amorphous Hf75Lu25 oxynitride with 50% N / ML-r2SCAN+rVV10 (remark: a learned potential made the glass) / Young's modulus: 152 GPa